Output of a DFT surrogate for real and hypothetical materials (not simulated directly)

Formula & Space group & System & Theory & Remark & Result \\
\hline
LaBiO$_{3}$ & R3c, #161 & C interstitial defect & an ML model of the study of a defect (r2SCAN, against HSE06's band edges) & further charges may be stable & defect's formation energy in mid-gap, under the growth that favours it 3.74 eV \\
Mg6Te5S & C2/m & - & ML-DFT (r2SCAN) & - & static dielectric constant 23.3 \\
LiTmMnZn$_{6}$ & I-4m2, #119 & - & ML-DFT (r2SCAN) & - & formation energy -0.25 eV/atom \\
interface of Al$_{0.375}$Ga$_{0.625}$P with In$_{0.5}$Al$_{0.3125}$Ga$_{0.1875}$P, strained to GaAs$_{0.625}$P$_{0.375}$ (110) & - & - & ML-HSE06 with spin–orbit coupling & this method failed a lab check & electron barrier from the first layer into the second -0.06 eV \\
Ba$_{2}$Zr$_{2}$Ti$_{3}$S$_{4}$O$_{8}$ & P-3m1, #164 & - & ML-r2SCAN+rVV10 & - & electron effective mass 0.97 m_e \\
Pt6InAs & P4/mmm & - & ML-DFT (r2SCAN) & - & formation energy -0.24 eV/atom \\
Y$_{2}$PdSn$_{2}$ (0 0 1) surface & C2/m, #12 & - & ML-DFT (r2SCAN) & - & work function 3.90 eV \\
Pnma Sb2S3(100) on I4/mmm Ba2PbO4(110), fit 2 & - & - & ML-r2SCAN+rVV10 with HSE06 band edges & - & valence offset (film less substrate) 1.22 eV \\
Ni2FePdO6 & R3 & Pd and Fe on each other's sites, charge: 0 & ML-r2SCAN+U & - & energy to exchange two nearby atoms 0.16 eV \\
Fr$_{2}$W$_{2}$O$_{7}$ (0 0 1) surface & P-1, #2 & - & ML-DFT (r2SCAN) & - & ionization potential 6.28 eV \\
I4/mmm TaNi$_{2}$(001)/Fddd RuGa$_{2}$(001), fit 2 & - & - & ML-r2SCAN+rVV10 with HSE06 band edges & this method failed a lab check & electron barrier 0.79 eV \\
SnTa$_{2}$O$_{6}$ & C2/c, #15 & Cl substitutional on O, at the allowed chemical potentials that minimize its formation energy & ML-r2SCAN with HSE06 band edges & further charges may be stable & formation energy with Fermi level in mid gap 1.71 eV \\
Mn$_{4}$V$_{3}$Fe$_{9}$Mo$_{3}$W$_{3}$ & I4/mmm, #139 & - & ML-DFT (r2SCAN) & - & plasma frequency 2.70 eV \\
R-3m PtCoO2(0001) on Fm-3m Li2Se(111) & - & - & ML-r2SCAN+rVV10 & this method failed a lab check & work of separation 1.82 J/m² \\
Zr6AuSn & Pm-3 & (201) surface & ML-RPBE & - & adsorption energy of O by RPBE -3.05 eV \\
Sr$_{8}$Pd$_{2}$Zn & C2/m, #12 & - & ML-DFT (r2SCAN) & - & formation energy -0.22 eV/atom \\